Si₃₈As₁₁Te₅₁ glass (at.%); ML-r2SCAN+rVV10 (remark: a learned potential made the glass); Young's modulus: 23 GPa
Y₀.₅₉Mg₀.₄₁O₀.₇₃₁N₀.₃₇₆ glass; ML-r2SCAN+rVV10 (remark: a learned potential made the glass); Young's modulus: 109 GPa
Bi₀.₈₅Hf₀.₁₅O₀.₉₅₉N₀.₄₁₁ glass; ML-r2SCAN+rVV10 (remark: a learned potential made the glass); Young's modulus: 55 GPa
amorphous Bi39Si29Co26La6 oxynitride with 13% N; ML-r2SCAN+rVV10 (remark: a learned potential made the glass); Young's modulus: 67 GPa
Sb₂₂Se₆₉S₉ glass (at.%); ML-r2SCAN+rVV10 (remark: a learned potential made the glass); Young's modulus: 17 GPa
amorphous Ge42Al30W28 oxide; ML-r2SCAN+rVV10 (remark: a learned potential made the glass); Young's modulus: 50 GPa
amorphous Fe59Ta22N8Co11; ML-r2SCAN (remark: a learned potential made the glass; the modulus is about 15% above a fully relaxed glass's); Young's modulus: 157 GPa
amorphous Pb42As8S27Te23; ML-r2SCAN+rVV10 (remark: a learned potential made the glass); Young's modulus: 23 GPa